tetragonal Pd2Ag11Zn7 in No. 123 was studied in ML-DFT (r2SCAN), where its imaginary part of the interband dielectric function at 1 eV equals 22.0.